Estimates from a network trained on simulations for possibly hypothetical materials (not simulated directly)

Task: estimate the ML-r²SCAN result for Eu$_{4}$Zn$_{2}$Cr$_{14}$Ge$_{3}$Pd$_{5}$ (P4mm, tetragonal).
Answer: K 81 GPa

Q: What does ML-r²SCAN give for Ag2GeS3 (Cc)?
A: The K is 51 GPa.

Task: estimate the ML-r²SCAN result for Ba3SrTiWO9 (P63mc).
Answer: K 95 GPa

Task: estimate the ML-r2SCAN+rVV10 result for La$_{5}$AsTe$_{4}$ (I4/mmm, tetragonal).
Answer: K 62 GPa

Q: What does ML-r2SCAN+U give for FeV$_{4}$TlPO$_{13}$ (P$\bar{1}$, triclinic)?
A: The K is 36 GPa.

Q: What does ML-r²SCAN give for Ca3AcTa3N8 (R-3m)?
A: The K is 152 GPa.

Q: What does ML-r²SCAN give for TiAl4Co2Si6As3 (P1)?
A: The K is 112 GPa.

Q: What does ML-r²SCAN give for Al$_{2}$Hf$_{2}$Sr$_{6}$Ba (C2/m, monoclinic)?
A: The K is 20 GPa.

Q: What does ML-r²SCAN give for Au$_{7}$Rh$_{12}$MnMg$_{34}$ (P4, tetragonal)?
A: The K is 83 GPa.

Q: What does ML-r²SCAN give for Mn3Al2Ga2 (Cmmm)?
A: The K is 90 GPa.

Q: What does ML-r²SCAN give for Ca2MgMn3As4 (R-3m)?
A: The K is 59 GPa.

Task: estimate the ML-r²SCAN result for Ag5SeF2 (Cm).
Answer: K 66 GPa

Q: What does ML-r²SCAN give for TlRe$_{2}$Ti$_{3}$ (I4$_{1}$22, tetragonal)?
A: The K is 178 GPa.

Q: What does ML-r2SCAN+U give for La2Mn2Zn2CuO9 (Cmc21)?
A: The K is 145 GPa.

Q: What does ML-r²SCAN give for YCrGa3Si3Ge2 (I4/mmm)?
A: The K is 88 GPa.

Q: What does ML-r²SCAN give for Pd$_{4}$ZnAlScLi$_{2}$ (P1, triclinic)?
A: The K is 106 GPa.